At the ML model of the study of adsorption in HSE06 (starting from r2SCAN+rVV10's structures) level, a (103)-oriented surface of Ni5SnAs2 (nickel tin arsenide) (No. 139) shows a ΔE_ads(CO) at the HSE06 level of -1.65 eV.